Estimates, from a fitted model

Columns: ML-estimated band gap [eV]; ML-estimated average volume per atom [Å³ per atom]
As0.6MgO6Ta1.4 4.40 11.51
LaRh0.5Ga0.5O3 [Pnma] 2.02 12.25
Nb2S5 [P2/m] 0.87 20.3
Ge(IO3)2 3.89 14.84
Ba0.2Sr0.8Br2 6.09 33.4
SbTe2 0.32 32.0
Cs0.75Tl0.25SbClF3 4.44 22.8
Al2Se2.78Te0.22 2.99 26.1